{"formula": "Be8Mo8O33", "sg": "P1, no. 1", "xc": "ML-DD-r²SCANH with spin-orbit coupling", "DD-r²SCANH Eg(min. direct) − Eg(fundamental) [eV]": 0.013}
{"formula": "AuTe4Tl2V", "sg": "Fddd, no. 70", "xc": "ML-DD-r²SCANH with spin-orbit coupling", "DD-r²SCANH Eg(min. direct) − Eg(fundamental) [eV]": 0.182}
{"formula": "O31P7Y9", "sg": "P-1, no. 2", "xc": "ML-DD-r²SCANH with spin-orbit coupling", "DD-r²SCANH Eg(min. direct) − Eg(fundamental) [eV]": 0.021}
{"formula": "Au2NpRb2Te4", "sg": "Cm, no. 8", "xc": "ML-DD-r²SCANH with spin-orbit coupling", "DD-r²SCANH Eg(min. direct) − Eg(fundamental) [eV]": 0.080}
{"formula": "BiMgS4Sb", "sg": "C2/m, no. 12", "xc": "ML-DD-r²SCANH with spin-orbit coupling", "DD-r²SCANH Eg(min. direct) − Eg(fundamental) [eV]": 0.122}
{"formula": "MgSe5Si2", "sg": "P21, no. 4", "xc": "ML-DD-r²SCANH with spin-orbit coupling", "DD-r²SCANH Eg(min. direct) − Eg(fundamental) [eV]": 0.096}
{"formula": "BiLuO3", "sg": "Pnma, no. 62", "xc": "ML-DD-r²SCANH with spin-orbit coupling", "DD-r²SCANH Eg(min. direct) − Eg(fundamental) [eV]": 0.071}
{"formula": "As4BeMgSn2", "sg": "I-4, no. 82", "xc": "ML-DD-r²SCANH with spin-orbit coupling", "DD-r²SCANH Eg(min. direct) − Eg(fundamental) [eV]": 0.006}
{"formula": "Lu2MgO4", "sg": "Fd-3m, no. 227", "xc": "ML-DD-r²SCANH with spin-orbit coupling", "DD-r²SCANH Eg(min. direct) − Eg(fundamental) [eV]": 0.006}
{"formula": "Al5GaO5", "sg": "P3", "xc": "ML-DD-r²SCANH", "DD-r²SCANH Eg(min. direct) − Eg(fundamental) [eV]": 0.287}
{"formula": "LiTlCd2SeS4", "sg": "Pc", "xc": "ML-DD-r²SCANH with spin-orbit coupling", "DD-r²SCANH Eg(min. direct) − Eg(fundamental) [eV]": 0.043}
{"formula": "NbO5P", "sg": "C2, no. 5", "xc": "ML-DD-r²SCANH with spin-orbit coupling", "DD-r²SCANH Eg(min. direct) − Eg(fundamental) [eV]": 0.126}
{"formula": "BaHfO6TaTl", "sg": "F-43m, no. 216", "xc": "ML-DD-r²SCANH with spin-orbit coupling", "DD-r²SCANH Eg(min. direct) − Eg(fundamental) [eV]": 0.000}
{"formula": "B3BiO6", "sg": "C2, no. 5", "xc": "ML-DD-r²SCANH with spin-orbit coupling", "DD-r²SCANH Eg(min. direct) − Eg(fundamental) [eV]": 0.407}
{"formula": "Ag2CdP2Si6", "sg": "P21/c, no. 14", "xc": "ML-DD-r²SCANH with spin-orbit coupling", "DD-r²SCANH Eg(min. direct) − Eg(fundamental) [eV]": 0.103}
{"formula": "Gd2KNa3S8Sc2", "sg": "P2/m, no. 10", "xc": "ML-DD-r²SCANH with spin-orbit coupling", "DD-r²SCANH Eg(min. direct) − Eg(fundamental) [eV]": 0.033}
{"formula": "B6Mg4O12Te", "sg": "P-1, no. 2", "xc": "ML-DD-r²SCANH with spin-orbit coupling", "DD-r²SCANH Eg(min. direct) − Eg(fundamental) [eV]": 0.026}
{"formula": "Cd2OTe", "sg": "I-42d, no. 122", "xc": "ML-DD-r²SCANH with spin-orbit coupling", "DD-r²SCANH Eg(min. direct) − Eg(fundamental) [eV]": 0.009}
{"formula": "HfO6SeZn", "sg": "P312, no. 149", "xc": "ML-DD-r²SCANH with spin-orbit coupling", "DD-r²SCANH Eg(min. direct) − Eg(fundamental) [eV]": 0.063}
{"formula": "Cd3STe2", "sg": "P-3, no. 147", "xc": "ML-DD-r²SCANH with spin-orbit coupling", "DD-r²SCANH Eg(min. direct) − Eg(fundamental) [eV]": 0.004}
{"formula": "O5PV", "sg": "Cc, no. 9", "xc": "ML-DD-r²SCANH with spin-orbit coupling", "DD-r²SCANH Eg(min. direct) − Eg(fundamental) [eV]": 0.041}
{"formula": "RbKF2", "sg": "P63/mmc", "xc": "ML-DD-r²SCANH with spin-orbit coupling", "DD-r²SCANH Eg(min. direct) − Eg(fundamental) [eV]": 0.000}
{"formula": "F16Hg3OSr2Zr3", "sg": "I4/m, no. 87", "xc": "ML-DD-r²SCANH with spin-orbit coupling", "DD-r²SCANH Eg(min. direct) − Eg(fundamental) [eV]": 0.065}
{"formula": "Zn4O3S", "sg": "R3m", "xc": "ML-DD-r²SCANH with spin-orbit coupling", "DD-r²SCANH Eg(min. direct) − Eg(fundamental) [eV]": 0.003}
{"formula": "Cs2Se3", "sg": "Cmc21, no. 36", "xc": "ML-DD-r²SCANH with spin-orbit coupling", "DD-r²SCANH Eg(min. direct) − Eg(fundamental) [eV]": 0.040}
{"formula": "LuCuMo2O8", "sg": "P2/c", "xc": "ML-DD-r²SCANH with spin-orbit coupling", "DD-r²SCANH Eg(min. direct) − Eg(fundamental) [eV]": 0.138}
{"formula": "Ca2CrSiO7·3H2O", "sg": "R3, no. 146", "xc": "ML-DD-r²SCANH with spin-orbit coupling", "DD-r²SCANH Eg(min. direct) − Eg(fundamental) [eV]": 0.016}
{"formula": "MoNaO6V", "sg": "Cc, no. 9", "xc": "ML-DD-r²SCANH with spin-orbit coupling", "DD-r²SCANH Eg(min. direct) − Eg(fundamental) [eV]": 0.052}
{"formula": "O8U2Zr", "sg": "C2/c, no. 15", "xc": "ML-DD-r²SCANH with spin-orbit coupling", "DD-r²SCANH Eg(min. direct) − Eg(fundamental) [eV]": 0.032}
{"formula": "BaBr6Sr2", "sg": "P-31m, no. 162", "xc": "ML-DD-r²SCANH with spin-orbit coupling", "DD-r²SCANH Eg(min. direct) − Eg(fundamental) [eV]": 0.019}
{"formula": "Ag2Ge2Se3SiTe2", "sg": "I212121, no. 24", "xc": "ML-DD-r²SCANH with spin-orbit coupling", "DD-r²SCANH Eg(min. direct) − Eg(fundamental) [eV]": 0.134}
{"formula": "GaY3O6", "sg": "P-1", "xc": "ML-DD-r²SCANH with spin-orbit coupling", "DD-r²SCANH Eg(min. direct) − Eg(fundamental) [eV]": 0.052}